Estimates, from a fitted model

For each compound: ML-estimated Debye temperature [K]; ML-estimated formation enthalpy [eV/atom]; ML-estimated bulk modulus K [GPa]
TmCo2Ni, 290, -0.32, 131
Sb1 Se3, 170, -0.16, 19.6
SRhGa, 350, -0.74, 127
Sr2Mg2SiGe2C, 340, -0.38, 56
Cd1 Ni1 S2 (P4/nmm), 270, -0.55, 67
Cu2 Zr1, 310, -0.17, 123
Ce1 Cu1 Zn1, 220, -0.29, 60
Mg3Si2Se6, 250, -1.09, 42.4
MnAgAs, 230, -0.13, 69
Pb0.2Sn0.8Se0.14Te0.86, 190, -0.33, 40.7
LuAg0.9Li0.1Ge, 260, -0.62, 97
Nb0.24Mo0.76B2, 730, -0.47, 277
C1 F2 La1 Ni2 (I4/mmm), 350, -1.77, 111
K7 Se6 Ta1, 160, -1.33, 16.7
TiRhSi, 420, -0.99, 192
Ce1 Ge3 Mn1 (P6_3/mmc), 270, -0.54, 82
Bi1 Er1 Mg1, 210, -0.63, 54
Cu0.89Pd0.11, 330, -0.06, 146
PrMnSn, 240, -0.58, 62
Fe4 Lu1 P2, 360, -0.68, 128
YMg4Cu3O12 (Im-3), 610, -1.93, 157
Hg3 Na6 S16 Ta4, 170, -0.98, 26.4
Br3 I1, 110, -0.16, 8.6
Pd1 Sb2 Se4 (C2/m), 160, -0.31, 29.1
Ca2 Mn4 P5 Tm1, 360, -1.01, 70
Ni1 P1 Sc1, 530, -1.26, 152
Gd3Bi5O12, 280, -2.23, 75
GaYMn, 320, -0.47, 73
Ta4Te16Y3, 170, -0.74, 35.7
Ge1 In1 Mg5, 320, -0.20, 45.9
Au1 Ir2, 290, 0.22, 276
Ga2 Lu1, 280, -0.63, 82